Machine-learning estimates, not calculations

With estimated r2SCAN+rVV10, we obtain for Pnma IrGe(001) on Fm-3m MgS(100) (remark: this method failed a lab check: work of separation) a W_sep of 0.72 J/m².

With estimated r2SCAN+rVV10, we obtain for Ag (110)/Pt (111) a W_sep of 2.82 J/m².

With estimated r2SCAN+rVV10, we obtain for I4/mmm Gd2BiO2(103) on Pnma BaI2(001) (remark: this method failed a lab check: work of separation) a W_sep of 0.57 J/m².

With estimated r2SCAN+rVV10, we obtain for Ga (100)/La₃TaO₇ (110) (remark: this method failed a lab check: work of separation) a W_sep of 1.16 J/m².

Calculations on RuGa₂ (001)/NiF₂ (101) with estimated r2SCAN+rVV10 yield a W_sep of 1.07 J/m².

Calculations on Rh (111) bonded to Sr-terminated SrZrO₃ (010) with estimated r2SCAN+rVV10 (remark: this method failed a lab check: a work of adhesion's change between two substrates) yield a W_sep of 1.22 J/m².

With estimated r2SCAN+rVV10, we obtain for Nb₂B₃ (010)/ScPt (110) a W_sep of 3.41 J/m².

Calculations on FeSn (0001)/PdCu₃ (110) with estimated r2SCAN+rVV10 yield a W_sep of 3.02 J/m².

With estimated r2SCAN+rVV10, we obtain for Ru (10-11)/Ca (100) a W_sep of 2.58 J/m².

With estimated r2SCAN+rVV10, we obtain for Ti₂InN (0001)/SrSn (111) a W_sep of 2.45 J/m².

Calculations on Nb₂AlC (0001)/Sr₃SnO (100) with estimated r2SCAN+rVV10 yield a W_sep of 2.34 J/m².

Calculations on FeAl₆ (111)/ZrTe₂ (0001) with estimated r2SCAN+rVV10 yield a W_sep of 0.59 J/m².

With estimated r2SCAN+rVV10, we obtain for PrCd (110)/Sr₂Ru₃O₁₀ (100) a W_sep of 3.8 J/m².

With estimated r2SCAN+rVV10, we obtain for TaO₂ (110)/Ag (100) a W_sep of 1.08 J/m².

With estimated r2SCAN+rVV10, we obtain for Pd₅B₂ (100)/MoC (10-10) a W_sep of 3.6 J/m².

With estimated r2SCAN+rVV10, we obtain for I41md NbAs(001) on Pm-3m LuPd(110) a W_sep of 3.09 J/m².

With estimated r2SCAN+rVV10, we obtain for TaB₂ (0001)/Ir₂Si (010) a W_sep of 5.94 J/m².

Calculations on NiB (111)/WC (10-11) with estimated r2SCAN+rVV10 yield a W_sep of 4.38 J/m².

With estimated r2SCAN+rVV10, we obtain for Nb₅B₆ (010)/Ag₂MoO₄ (110) (remark: this method failed a lab check: work of separation) a W_sep of 2.95 J/m².

Calculations on NdGa₂ (10-11)/rhombohedral MoS₂ (0001) with estimated r2SCAN+rVV10 (remark: this method failed a lab check: work of separation) yield a W_sep of 0.81 J/m².

With estimated r2SCAN+rVV10, we obtain for Fd-3m HfMo2(110) on Cmcm ZrSi2(001) a W_sep of 4.3 J/m².

Calculations on Cmcm ScGe(111) on I4/m Nb4N5(100) with estimated r2SCAN+rVV10 yield a W_sep of 2.05 J/m².

With estimated r2SCAN+rVV10, we obtain for P42/mnm Ti2N(110) on I41/amd YPO4(100) (remark: this method failed a lab check: work of separation) a W_sep of 1.71 J/m².

Calculations on Cr₅B₃ (112)/Ti (10-10) with estimated r2SCAN+rVV10 yield a W_sep of 5.53 J/m².